Properties predicted by machine learning for known or invented materials:

Formula & Symmetry & Theory & Predicted band gap [eV] \\
\hline
ordered Sr0.5Ca0.5Se & P63/mmc, #194 & ML-HSE & 2.97 \\
ZnPtTeO6 & P-31c, #163 & ML-DD-r²SCANH with spin-orbit coupling & 3.96 \\
Fr3BI6 & P3 & ML-HSE & 3.63 \\
K4TeO4 & P-1, #2 & ML-HSE & 3.72 \\
La6Ge2TeS3 & C2/m, #12 & ML-HSE & 0.00 \\
potassium beryllium phosphide KBeP & P63/mmc, #194 & ML-HSE & 2.00 \\
lead sodium plutonium oxide Pb2NaPuO8 & Cmmm, #65 & ML-HSE & 2.34 \\
KCa7(O2)8 & P1, #1 & ML-HSE & 1.91 \\
cesium vanadium oxide Cs4V2O7 & C2/m, #12 & ML-HSE & 5.10 \\
Ag2SbO3 & Pnn2, #34 & ML-HSE & 1.46 \\
silver copper gallium selenide AgCuGa2Se4 & I-4, #82 & ML-GW (G0W0@r²SCAN) & 0.91 \\
K2MoBr4Cl2 & C2/m & ML-HSE & 1.31 \\